{"compound": "ML α-In₂Se₃ (tetrahedral In down) in contact with Ga(010)", "method": "ML-r²SCAN+rVV10", "unrelaxed work of separation W_sep [J/m^2]": 0.47}
{"compound": "GaSb₀.₅As₀.₅/ZnTe₀.₃₇₅Se₀.₆₂₅, strained to GaSb (001)", "method": "ML-HSE06+SOC", "remark": "this method failed a lab check", "barrier height for electrons going from the first layer to the second layer [eV]": 0.45}
{"compound": "tetragonal TaMoN(001)/cubic ZnGa₂O₄(111) stack", "method": "ML-r²SCAN+rVV10 with HSE06 band edges", "remark": "this method failed a lab check", "n-type Schottky barrier [eV]": 0.33}
{"compound": "Na₃Sb₄O₁₂", "space_group": "C2/m", "method": "ML-r²SCAN", "enthalpy of formation [eV atom⁻¹]": -1.57}
{"compound": "W₂Os₃Ir₃", "space_group": "P-6m2", "method": "ML-r²SCAN", "bulk modulus B [GPa]": 367}
{"compound": "Sr2Ag3ZnGa4", "space_group": "P-4m2", "method": "ML-r²SCAN", "shear modulus G [GPa]": 22.9}
{"compound": "La8TePdO18", "space_group": "R-3", "method": "ML-r²SCAN", "enthalpy of formation [eV atom⁻¹]": -2.90}
{"compound": "orthorhombic Ca₃GeO(110) on a cubic Gd₂Ti₂O₇(100) substrate", "method": "ML-r²SCAN+rVV10 with HSE06 band edges", "remark": "4f levels left out", "barrier height for holes going from the film to the substrate [eV]": 4.30}
{"compound": "Fd-3m La2Zr2O7(110) on P63mc AlN(0001)A, fit 2", "method": "ML-r²SCAN+rVV10", "remark": "this method failed a lab check", "W_sep [J/m^2]": 2.13}
{"compound": "NaBaScMoO₆", "space_group": "F-43m", "method": "ML-r²SCAN", "bulk modulus B [GPa]": 150}
{"compound": "Cu2CSe3", "space_group": "Imma", "method": "ML-r²SCAN+rVV10", "predicted E_gap [eV]": 0.00}
{"compound": "Sm₃(BO₃)Se₃", "space_group": "P-1", "method": "ML-r²SCAN", "remark": "without LO-TO splitting", "highest phonon wavenumber at q = 0 (without LO–TO splitting) [cm⁻¹]": 1416}
{"compound": "monolayer PbI2 on NbS2", "method": "ML-r²SCAN+rVV10 with HSE06 band edges", "remark": "this method failed a lab check", "n-type Schottky barrier [eV]": 1.93}
{"compound": "ZrGe", "space_group": "I41/amd", "system": "(001) surface", "method": "ML-r²SCAN", "surface energy σ [J/m^2]": 1.40}
{"compound": "Co₃Cl₂F₄", "space_group": "P2₁/c", "method": "ML-r²SCAN+U", "remark": "without LO-TO splitting", "highest phonon wavenumber at q = 0 (without LO–TO splitting) [cm⁻¹]": 462}
{"compound": "Hf₂Pb₂C", "space_group": "R-3m", "method": "ML-r²SCAN", "bulk modulus B [GPa]": 73}